formula & space group & theory & DOS effective mass m$_{d}$* of the conduction band [m₀] \\
\hline
Zr$_{2}$FePdSb$_{2}$ & Pm, no. 6 & ML-DFT (r2SCAN) & 1.99 \\
Al$_{3}$NPo$_{3}$ & P2$_{1}$/c, no. 14 & ML-DFT (r2SCAN) & 0.48 \\
LiZnBe$_{5}$BO$_{8}$ & P-42m, no. 111 & ML-DFT (r2SCAN) & 0.54 \\
C6H6FeN3O2S & P-1 & ML-r2SCAN+rVV10 & 9.7 \\
MgBeBr$_{4}$ & P2$_{1}$/c, no. 14 & ML-DFT (r2SCAN) & 0.35 \\
Tl$_{2}$MgCoF$_{6}$ & Fm-3m, no. 225 & ML-r2SCAN+U & 16.0 \\
Ca$_{5}$Ti$_{4}$Mn$_{6}$Ru$_{5}$O$_{20}$ & C2, no. 5 & ML-r2SCAN+U & 4.5 \\
LaInF$_{6}$ & Amm2, no. 38 & ML-DFT (r2SCAN) & 0.65 \\
BaLaO(PO4) & C2/m & ML-DFT (r2SCAN) & 0.85 \\
K3Ag3P2 & R-3m & ML-r2SCAN+rVV10 & 0.50 \\
Se$_{16}$H$_{18}$Cl$_{2}$O$_{9}$ & P1, no. 1 & ML-r2SCAN+rVV10 & 5.4 \\
C$_{16}$H$_{14}$MoN$_{6}$O$_{4}$ & P-1, no. 2 & ML-r2SCAN+rVV10 & 8.6 \\
NaBeSiO$_{3}$(OH) & P2$_{1}$2$_{1}$2$_{1}$, no. 19 & ML-DFT (r2SCAN) & 0.50 \\
Fr$_{4}$TiOsF$_{12}$ & P-4, no. 81 & ML-DFT (r2SCAN) & 22.2 \\
Ag2GeF6 & P42/mnm & ML-DFT (r2SCAN) & 0.51 \\
Tl$_{2}$ZnBaF$_{6}$ & Fm-3m, no. 225 & ML-r2SCAN+U & 1.13 \\